{"formula": "SnNi4As3", "sg": "P4/mmm, #123", "xc": "ML-r2SCAN", "remark": "without LO-TO splitting", "highest optical phonon frequency at Γ [1/cm]": 258}
{"formula": "Zr4Sn2GeC2", "sg": "P1", "case": "(101) surface", "xc": "ML-r2SCAN", "workfunction [eV]": 3.97}
{"formula": "I in Ni at 700 K", "xc": "ML-r2SCAN", "free energy of grain boundary segregation [eV]": -1.31}
{"formula": "SiTe3", "sg": "P4/mmm, #123", "case": "(001) facet", "xc": "ML-r2SCAN", "r²SCAN adsorption energy of H [eV]": 0.13}
{"formula": "CuPt9Co2", "sg": "Immm, #71", "xc": "ML-r2SCAN", "estimated band gap E_g [eV]": 0.00}
{"formula": "Al0.3125Ga0.6875As0.125Sb0.875/InAs on InP(110)", "xc": "ML-HSE06 with spin–orbit coupling", "remark": "this method failed a lab check", "valence band offset E_v(first layer) − E_v(second layer) [eV]": 0.47}
{"formula": "Lu2BeNdON3", "sg": "Fdd2, #43", "xc": "ML-r2SCAN", "shear elastic modulus [GPa]": 102}
{"formula": "WMoV4O14", "sg": "P21, #4", "xc": "ML-HSE06, on the structure from r²SCAN+U", "optical permittivity ε_opt": 5.19}
{"formula": "RaIn4Se7", "sg": "C2/c", "xc": "ML-r²SCAN+rVV10", "average LTC at 300 K excluding isotope scattering, from r2SCAN Boltzmann transport calculations [W m-1 K-1]": 0.71}
{"formula": "NaScSb2Se5", "sg": "Ama2", "xc": "ML-r2SCAN", "shear elastic modulus [GPa]": 15.2}
{"formula": "Nb2AsS10", "sg": "C2, #5", "xc": "ML-r²SCAN+rVV10", "formation energy per atom [eV atom⁻¹]": -0.56}
{"formula": "Nb3AsPd2Pt5", "sg": "Fd-3m, #227", "xc": "ML-r2SCAN", "estimated band gap E_g [eV]": 0.00}